Surrogate-model predictions

HfO2 (hafnium dioxide) [Pca2_1], complex of a substitutional Fe impurity at the Hf site and a Hf vacancy defect
functional: ML-estimated HSE06
remark: shallow levels aren't counted
triple acceptor level (3-/2-) above E_v: 2.12 eV